Task: estimate the ML-r2SCAN and r2SCAN+rVV10 result for Mg2S2Br3 (P-1).
Answer: static dielectric constant 5.90

Task: estimate the ML-DFT (r2SCAN) result for zinc oxalate (ZnC2O4) (P21/c).
Answer: static dielectric constant 8.4

Q: What does ML-r2SCAN+U+rVV10 and HSE06 give for VO(MoO4) (P4/n)?
A: The static dielectric constant is 9.8.

Task: estimate the ML-r2SCAN, with HSE06's ε∞ result for CaLaMgNbO6 (Cm).
Answer: static dielectric constant 31.2

Q: What does ML-DFT (r2SCAN) give for CsC2O2 (C2/m)?
A: The static dielectric constant is 5.57.

Task: estimate the ML-DFT (r2SCAN) result for W4Ir5Sb5 (tungsten iridium antimonide) (I-4).
Answer: static dielectric constant 27.4

Task: estimate the ML-DFT (r2SCAN) result for La3ZnInTe7 (I-42d).
Answer: static dielectric constant 20.8

Q: What does ML-DFT (r2SCAN) give for yttrium orthophosphate (YPO4) (C2/c)?
A: The static dielectric constant is 10.3.

Q: What does ML-r2SCAN and r2SCAN+rVV10 give for Ba4MgTe5 (barium magnesium telluride) (R-3m)?
A: The static dielectric constant is 14.5.

Q: What does ML-DFT (r2SCAN) give for LiBiMo2O8 (lithium bismuth molybdenum oxide) (I-4)?
A: The static dielectric constant is 36.8.

Task: estimate the ML-r2SCAN+U and HSE06 result for Pb3RhIrO6 (C2/c).
Answer: static dielectric constant 24.0

Q: What does ML-r2SCAN and r2SCAN+rVV10 give for Ag3NbO4 (silver niobium oxide) (P-43m)?
A: The static dielectric constant is 7.9.